Properties predicted by machine learning for possibly hypothetical materials.

According to ML-r²SCAN, the (101̄1) face of LaCoSi₂Ni₃ (space group R3c, rhombohedral) has an E_surf of 1.66 J/m^2.
At the ML-r²SCAN level, ReAl₂ (space group P6₄22, hexagonal) shows a room-temperature resistivity of 50 μΩ·cm.
According to ML-r2SCAN+rVV10 with HSE06 band edges, In vacancy in In2CuAsS4 (space group I-4) (remark: further charges may be stable) has an E(0/−) - E_VBM of 0.29 eV.
According to ML-r2SCAN+U, iron(III) tantalate (FeTaO₄) (space group C2/m, monoclinic) (remark: without LO-TO splitting) has a highest optical phonon frequency at Γ of 897 cm⁻¹.